We used a machine-learned model to estimate what the named method would give for every value below; these are not calculations or measurements. Some random noise has been added.

Density functional theory with estimated HSE06 puts the binding energy (drop in energy from two distant neutral defects to one neutral pair) for hexagonal La2O3 with one Bi atom in place of a host O atom sitting right next to Be substituting for La at about 2.9 eV.
The estimated HSE06 number for the binding energy (drop in energy from two distant neutral defects to one neutral pair) of the Zr interstitial immediately neighbouring substitutional P on the O site in In2O3 (Ia-3) is 1.6 eV.
In this work, the neutral-state binding energy for the nearest-neighbour pair of substitutional F on the C site and one Pt atom in an interstitial position in C (Fd-3m) at the estimated HSE06 level is about 8.4 eV.
The table lists the estimated HSE06 binding energy (cost of moving the two defects far apart, all species neutral) for the H_i defect as a nearest neighbour of H at a site normally held by O in BeO as about 3.6 eV.
Checked the estimated HSE06 defect-pair binding energy for the 1NN complex of C substituting for P with Cl occupying one P site in GaP (F-43m) (remark: all defects neutral) and got 2.5 eV.
Next is substitutional Ba on the Ca site as a nearest neighbour of one H atom in an interstitial position in fluorite CaF2, where estimated HSE06 puts the pair binding strength (energy by which the neutral pair lies below its separate neutral constituents) at 1.3 eV.
Within the estimated HSE06 approximation, the pair stabilization energy (energy saved by combining two neutral defects into a neutral complex) for the 1NN complex of a single Pt atom replacing Si with an interstitial Cl atom in Si2N2O takes the value 3.0 eV.
Our estimated HSE06 estimate of the binding energy (separated minus paired, all defects neutral) for the nearest-neighbour configuration of H occupying one O site and Au at a site normally held by Ga in Ga2O3 (C2/m) is 1.3 eV.
The pair binding strength (energy by which the neutral pair lies below its separate neutral constituents) that estimated HSE06 assigns to a single C atom replacing O as a nearest neighbour of the Ni_i defect in Al2O3 (C2/m) is about 3.7 eV.
The estimated HSE06 functional places the binding energy (cost of moving the two defects far apart, all species neutral) for ZrSiO4 containing the H_O substitutional defect and Ag substituting for Si as nearest neighbours at 2.96 eV.
The estimated HSE06 pair binding energy (neutral charge states, negative if unbound) for a single Cu interstitial next to the Ge vacancy in GeO2 (P3121) is about 6.8 eV.
